These calculated values have been blurred a little, so none is exact

* monoclinic zirconium dioxide [P2$_{1}$/c, #14], scandium–titanium defect pair (Sc$_\text{Zr}$–Ti$_\text{Zr}$): approximate DFT-HSE06 binding energy (positive if they attract) (Sc_Zr(0) + Ti_Zr(0) → Sc_Zr–Ti_Zr(0)) 0.26 eV
* monoclinic HZO (HfZrO$_{4}$) [Pc, #7], lanthanum–silicon defect pair (La$_\text{Hf}$–Si$_\text{Hf}$), an ordered alloy: approximate DFT-HSE06 (remark: La_Hf–Si_Hf(-1) can rearrange into a lower defect) binding energy (positive if they attract) (La_Hf(-1) + Si_Hf(0) → La_Hf–Si_Hf(-1)) 0.69 eV
* diamond cubic silicon [Fd$\bar{3}$m, #227], indium–nitrogen defect pair (In$_\text{Si}$–N$_\text{Si}$): approximate DFT-HSE06 binding energy (positive if they attract) (In_Si(-1) + N_Si(+1) → In_Si–N_Si(0)) 1.56 eV
* garnet Y$_{3}$Al$_{5}$O$_{12}$ [Ia$\bar{3}$d, #230], interstitial phosphorus (P$_\text{i}$) diffusion, q=+5: approximate DFT-HSE06 migration barrier (in all three dimensions) 3.34 eV
* alpha-quartz germania [P3$_{1}$21, #152], substitutional sulfur impurity at the oxygen site (S$_\text{O}$): approximate DFT-HSE06 (remark: the host may rearrange around S_O(+2)) transition level above valence band (+2/+1) 1.12 eV
* α-aluminum oxide [R$\bar{3}$c, #167], gallium–vacancy defect pair (Ga$_\text{Al}$–V$_\text{Al}$): approximate DFT-HSE06 (remark: Ga_Al–v_Al(+2) can rearrange into a lower defect; Ga_Al–v_Al can rearrange into a lower defect; v_Al(+2) can rearrange into a lower defect; the host may rearrange around v_Al(+2); v_Al can rearrange into a lower defect) binding energy (positive if they attract) (Ga_Al(0) + v_Al(+2) → Ga_Al–v_Al(+2)) -0.23 eV
* α-quartz silicon dioxide [P3$_{2}$21, #154], interstitial beryllium (Be$_\text{i}$) diffusion, q=+2: approximate DFT-r2SCAN migration barrier (along [0 0 1]) 0.33 eV
* diamond-cubic germanium, sulfur–vacancy defect pair (S$_\text{Ge}$–V$_\text{Ge}$): approximate DFT-HSE06 binding energy (positive if they attract) (S_Ge(+2) + v_Ge(-1) → S_Ge–v_Ge(+1)) 2.17 eV
* zinc-blende ZnS [F$\bar{4}$3m, #216], sulfur-vacancy-assisted migration of sulfur-site chlorine, q=+3: approximate DFT-r2SCAN (remark: The guest and the vacancy have formal charges of one sign, so they may repel, and be kept together only by the definition) migration barrier (in all three dimensions) 1.49 eV
* monoclinic IGZO (InGaZnO$_{4}$) [P2/m, #10], fluorine interstitial (F$_\text{i}$), an ordered alloy: approximate DFT-HSE06 (remark: F_i can rearrange into a lower defect) transition level above valence band (0/-1) 1.18 eV
* wurtzite aluminum nitride [P6$_{3}$mc, #186], oxygen–hydrogen defect pair (O$_\text{N}$–H$_\text{i}$): approximate DFT-HSE06 transition level above valence band (+2/0) 2.31 eV
* beta-Ga2O3 [C2/m], Mg on Ga's site next to a vacancy of Ga: approximate DFT-HSE06 (remark: Mg_Ga–v_Ga(-1) has rearranged away from the named sites; Mg_Ga–v_Ga can rearrange into a lower defect) transition level below conduction band (-1/-2) 2.29 eV
* zinc-blende SiGe [F$\bar{4}$3m, #216], carbon–carbon defect pair (C$_\text{Si}$–C$_\text{Si}$), an ordered alloy: approximate DFT-HSE06 (remark: C_Si–C_Si can rearrange into a lower defect; C_Si(0) can rearrange into a lower defect) binding energy (positive if they attract) (C_Si(0) + C_Si(0) → C_Si–C_Si(0)) -0.01 eV
* 3C-SiC [F-43m], B on C's site next to interstitial H: approximate DFT-HSE06 binding energy (positive if they attract) (between neutral defects) 3.64 eV
* h-BN [P63/mmc], N on B's site next to Si on B's site: approximate DFT-HSE06 (remark: the host may rearrange around N_B–Si_B(0)) transition level below conduction band (+1/0) 3.36 eV
* ZnTe [F-43m], P on Te's site next to P on Te's site: approximate DFT-HSE06 binding energy (positive if they attract) (between neutral defects) 0.12 eV
* 2H-molybdenum disulphide, nitrogen–nitrogen defect pair (N$_\text{S}$–N$_\text{S}$): approximate DFT-HSE06 (remark: N_S–N_S(-2) has its parts in two layers) transition level below conduction band (0/-2) 0.96 eV
* Ta [Im-3m], Si migration by the vacancy mechanism, bcc, on Ta's site, paired with a vacancy of Ta: approximate DFT-r2SCAN migration barrier (in all three dimensions) 0.99 eV
* W [Im-3m], Ti migration by the vacancy mechanism, bcc, on W's site, paired with a vacancy of W: approximate DFT-r2SCAN migration barrier (in all three dimensions) 1.98 eV
* A-type lanthana, aluminum–vacancy defect pair (Al$_\text{La}$–V$_\text{O}$): approximate DFT-HSE06 binding energy (positive if they attract) (Fermi level at mid-gap) 0.58 eV
* bulk 2H-tungsten disulphide [P6$_{3}$/mmc, #194], interstitial titanium (Ti$_\text{i}$) diffusion, q=+2, unpaired electrons: 2: approximate DFT-r2SCAN (remark: r2SCAN's barrier changed by -0.15 eV from the smaller supercell to the larger, so it may not be converged in the cell's size) migration barrier (within the (0 0 1) plane) 1.18 eV
* monoclinic hafnia, barium–tungsten defect pair (Ba$_\text{Hf}$–W$_\text{Hf}$): approximate DFT-HSE06 (remark: some electrons of Ba_Hf–W_Hf(-3) may be the host's own) transition level above valence band (-2/-3) 5.43 eV
* zinc-blende indium(III) phosphide, vacancy–vacancy defect pair (V$_\text{In}$–V$_\text{P}$): approximate DFT-HSE06 transition level above valence band (+1/0) 0.41 eV
* bixbyite scandia [Ia$\bar{3}$, #206], interstitial germanium (Ge$_\text{i}$) diffusion, q=+4: approximate DFT-HSE06 migration barrier (in all three dimensions) 1.95 eV
* rock-salt titanium monocarbide [Fm$\bar{3}$m, #225], titanium-vacancy-assisted migration of titanium-site platinum: approximate DFT-r2SCAN (remark: The search reached its limit of time before it had tried every likely hop, so a lower path is likelier than usual; In r2SCAN the search met a form with two or more host atoms on other elements' sites, 3.2 eV under the path's top; The C atoms round a vacancy of Ti can bond to each other in many ways, of which a search meets only some) migration barrier (in all three dimensions) 5.83 eV
* zinc-blende cadmium telluride [F$\bar{4}$3m, #216], indium–vacancy defect pair (In$_\text{Cd}$–V$_\text{Te}$): approximate DFT-HSE06 transition level above valence band (+3/+1) 0.38 eV
* cubic diamond (carbon), aluminum–germanium defect pair (Al$_\text{C}$–Ge$_\text{C}$): approximate DFT-HSE06 binding energy (positive if they attract) (Al_C(-1) + Ge_C(0) → Al_C–Ge_C(-1)) -2.92 eV
* zinc-blende aluminum arsenide [F$\bar{4}$3m, #216], aluminum-vacancy-assisted migration of aluminum-site germanium, q=-2: approximate DFT-HSE06 migration barrier (in all three dimensions) 1.62 eV
* HfSiO4 [I41/amd], N on O's site next to interstitial H: approximate DFT-HSE06 (remark: N_O–H_i(+6) may not be converged; the host may rearrange around N_O–H_i(+6)) transition level below conduction band (+6/+2) 6.67 eV
* rutile SnO2 [P42/mnm], Al on Sn's site next to Zn on Sn's site: approximate DFT-HSE06 (remark: the host may rearrange around Al_Sn–Zn_Sn(-1)) binding energy (positive if they attract) (Al_Sn(-1) + Zn_Sn(0) → Al_Sn–Zn_Sn(-1)) 1.27 eV
* cubic gallium(III) arsenide, nitrogen–oxygen defect pair (N$_\text{As}$–O$_\text{As}$): approximate DFT-HSE06 binding energy (positive if they attract) (between neutral defects) 0.19 eV
* hexagonal gallium(III) nitride, aluminum–vacancy defect pair (Al$_\text{Ga}$–V$_\text{Ga}$): approximate DFT-HSE06 transition level above valence band (-2/-3) 2.21 eV